Surrogate-model predictions

Compound  Symmetry  System  Theory  Result
monoclinic HfO2  -  nitrogen–scandium complex (NO–ScHf)  ML-HSE06  binding energy of the complex for (N_O–Sc_Hf)•••• from N_O•••• + Sc_Hf× (positive means attraction) 1.66 eV
Si  -  selenium–beryllium complex (Se_Si–Be_i)  estimated HSE06  binding energy of the complex for Fermi level at the conduction band minimum (positive means attraction) 0.87 eV
ordered Hf0.5Zr0.5O2  #7  zinc–potassium complex (Zn_Hf–K_i), ordered mixed crystal  ML-HSE06  binding energy of the complex for neutral pair from neutral constituents (positive means attraction) 5.28 eV
4H-SiC  -  palladium–titanium complex (PdC–TiSi)  ML-estimated HSE06  binding energy of the complex for (Pd_C–Ti_Si)•• from Pd_C•• + Ti_Si× (positive means attraction) 0.91 eV
alpha-quartz SiO2  P3221  vacancy of Si next to interstitial F  ML-estimated HSE06  binding energy of the complex for (Vac_Si–F_i)′ from Vac_Si× + F_i′ (positive means attraction) 1.7 eV
zinc-blende SiGe  F-43m  Fe on Ge's site next to a vacancy of Ge, an ordered alloy  estimated HSE06  binding energy of the complex for (Fe_Ge–Vac_Ge)′′ from Fe_Ge× + Vac_Ge′′ (positive means attraction) 0.7 eV
cubic In2O3  -  calcium–nitrogen complex (CaIn–NO)  ML-estimated HSE06  binding energy of the complex for (Ca_In–N_O)• from Ca_In′ + N_O•• (positive means attraction) 1.37 eV
α-Al2O3  R-3c  Sb on Al's site next to a vacancy of Al  ML-estimated HSE06  binding energy of the complex for neutral pair from neutral constituents (positive means attraction) 8.47 eV
α-SnO  P4/nmm  B on Sn's site next to Ga on Sn's site  surrogate HSE06  binding energy of the complex for (B_Sn–Ga_Sn)• from B_Sn• + Ga_Sn× (positive means attraction) 0.27 eV
GaN  -  oxygen–beryllium complex (O_N–Be_i)  ML-estimated HSE06  binding energy of the complex for neutral pair from neutral constituents (positive means attraction) 0.04 eV
hafnon (HfSiO4)  -  boron–carbon complex (B_Hf–C_i)  ML-HSE06  binding energy of the complex for (B_Hf–C_i)× from B_Hf′ + C_i• (positive means attraction) 3.44 eV
β-Ga2O3  #12  magnesium–yttrium complex (MgGa–YGa)  ML-predicted HSE06  binding energy of the complex for (Mg_Ga–Y_Ga)• from Mg_Ga• + Y_Ga× (positive means attraction) 0.24 eV
h-BN  #194  carbon–strontium complex (CN–SrB)  estimated HSE06  binding energy of the complex for neutral pair from neutral constituents (positive means attraction) 1.75 eV
β-Si3N4  -  cadmium–vacancy complex (CdSi–VSi)  surrogate HSE06  binding energy of the complex for Fermi level at the conduction band minimum (positive means attraction) -2.32 eV
AlN  -  iron–cobalt complex (Fe_Al–Co_i)  ML-HSE06  binding energy of the complex for Fermi level in the middle of the gap (positive means attraction) 0.67 eV
zinc-blende GaAs  F-43m  Sn on Ga's site next to interstitial K  estimated HSE06  binding energy of the complex for Fermi level at the valence band maximum (positive means attraction) -0.28 eV